Estimated by a model fitted to DFT

Within ML-estimated r2SCAN+rVV10, K(110) deposited on InTaO₄(010) (remark: this method failed a lab check: a work of adhesion's change between two substrates) is found to have a work of separation (WoS) of 1.25 J/m^2.